Estimated by a model fitted to DFT

compound & symmetry & system & functional & remark & result \\
\hline
wurtzite GaN & P63mc & Sn on Ga's site next to interstitial Co & ML-HSE & - & binding energy for neutral defects (positive if bound) -0.2 eV \\
rutile titanium dioxide & - & Nb_Ti-Cu_Ti pair & surrogate HSE & - & binding energy for Cu_Ti′′′ + Nb_Ti^• -> (Cu_Ti–Nb_Ti)′′ (positive if bound) 0.26 eV \\
monoclinic zirconia & P21/c & S_O-Nb_Zr pair & ML-predicted HSE & - & binding energy for Nb_Zr′ + S_O′ -> (Nb_Zr–S_O)′′ (positive if bound) 0.45 eV \\
2H-aluminum nitride & - & Sn_Al-Br_N pair & ML-predicted HSE & - & binding energy for neutral defects (positive if bound) 1.59 eV \\
tetragonal tin monoxide & P4/nmm & In interstitial migration, q = +3 & surrogate r²SCAN & - & migration barrier 0.77 eV \\
2H-tungsten disulfide & P63/mmc & Cu_i-Vac_W pair & ML-estimated HSE & - & binding energy for Vac_W′′′ + Cu_i^× -> (Vac_W–Cu_i)′′′ (positive if bound) 2.19 eV \\
zinc-blende gallium arsenide & - & Ta_Ga-As_Ga pair & estimated HSE & shallow levels aren't counted & ε(3+/2+) − E_v 0.06 eV \\
germanium-I & - & Ru_Ge-Cl_Ge pair & ML-predicted HSE & - & binding energy for neutral defects (positive if bound) 1.59 eV \\
cubic aluminum arsenide & - & In_Al-Ag_Al pair & ML-estimated HSE & - & binding energy for Ag_Al′ + In_Al^× -> (Ag_Al–In_Al)′ (positive if bound) 0.05 eV \\
bixbyite In2O3 & Ia-3 & Se on O's site next to Zn on In's site & ML-estimated HSE & - & binding energy for neutral defects (positive if bound) 1.38 eV \\
quartz (silica) & P3221 & Vac_Si-Mg_Si pair & estimated HSE & - & binding energy for Mg_Si′ + Vac_Si^× -> (Mg_Si–Vac_Si)′ (positive if bound) 2.79 eV \\
zinc-blende gallium antimonide & F-43m & Ga-vacancy-assisted migration of Ga-site Sr, q = +2 & ML-predicted r²SCAN & - & migration barrier 2.07 eV \\